# Output of a DFT surrogate for known or invented materials

crystal; functional; remark; density [g/cm³]
52.9Sc₂O₃·34.7ZnO·12.4P₂O₅ glass; ML-r²SCAN+rVV10; a learned potential made the glass; 3.94
53.8HfO₂·29.2ZrO₂·14Al₂O₃·2.9Y₂O₃ glass; ML-r²SCAN+rVV10; a learned potential made the glass; 7.04
amorphous Ti61Fe39 oxide; ML-r²SCAN+rVV10; a learned potential made the glass; 4.31
67.5HfO₂·32.5Lu₂O₃ glass; ML-r²SCAN+rVV10; a learned potential made the glass; 9.40
amorphous Co45Hf24P31; ML-r2SCAN meta-GGA; a learned potential made the glass; 9.84
55.6ZnO·13Ga₂O₃·26SiO₂·5.3Al₂O₃ glass; ML-r²SCAN+rVV10; a learned potential made the glass; 4.35
57.5Ga₂O₃·42.5MgO glass; ML-r²SCAN+rVV10; a learned potential made the glass; 4.70
amorphous Ga62Hf19Ti19 oxide; ML-r²SCAN+rVV10; a learned potential made the glass; 5.91
Si₀.₈₅B₀.₁₅O₁.₃₀₆N₀.₄₁₂ glass; ML-r²SCAN+rVV10; a learned potential made the glass; 2.34
Si₀.₃₉Al₀.₃₂Zr₀.₁₈B₀.₁₁O₁.₄₈₂N₀.₂₀₂ glass; ML-r²SCAN+rVV10; a learned potential made the glass; 3.15
glassy Ni₄₉Au₂₈P₂₃; ML-r2SCAN meta-GGA; a learned potential made the glass; 11.33
amorphous Mg61S22Ga17 oxide; ML-r²SCAN+rVV10; a learned potential made the glass; 3.44
74Ta₂O₅·15Y₂O₃·11Al₂O₃ glass; ML-r²SCAN+rVV10; a learned potential made the glass; 7.04
45.2In₂O₃·41.3ZnO·13.5Ga₂O₃ glass; ML-r²SCAN+rVV10; a learned potential made the glass; 6.36
Sr₅₆Ge₁₆Sb₂₈ glass; ML-r²SCAN+rVV10; a learned potential made the glass; 4.44
86.9In₂O₃·7.5SiO₂·5.6GeO₂ glass; ML-r²SCAN+rVV10; a learned potential made the glass; 6.66
Si₀.₆₅Sr₀.₃₅O₀.₇₀₈N₀.₆₂₈ glass; ML-r²SCAN+rVV10; a learned potential made the glass; 3.50
amorphous BAlSiBaON (23.1 at.% B, 10.9 at.% Al, 7 at.% Si, 2.6 at.% Ba, 34.4 at.% O and 22 at.% N); ML-r²SCAN+rVV10; a learned potential made the glass; 2.68
glassy Co₅₆Fe₁₉B₂₅; ML-r2SCAN meta-GGA; a learned potential made the glass; 7.98
Hf₀.₆₉Sr₀.₃₁O₁.₄₇₂N₀.₁₄₆ glass; ML-r²SCAN+rVV10; a learned potential made the glass; 7.80
63Lu₂O₃·22Al₂O₃·15La₂O₃ glass; ML-r²SCAN+rVV10; a learned potential made the glass; 7.64
52Bi₂O₃·48In₂O₃ glass; ML-r²SCAN+rVV10; a learned potential made the glass; 7.68
glassy Ni₃₁Zr₂₇Fe₂₄B₁₈; ML-r2SCAN meta-GGA; a learned potential made the glass; 7.37
48.1Ta₂O₅·51.9ZrO₂ glass; ML-r²SCAN+rVV10; a learned potential made the glass; 7.02